amorphous Si95Zr5 oxynitride with 39% N by an ML model of a learned potential -> ρ 2.75 g/cm3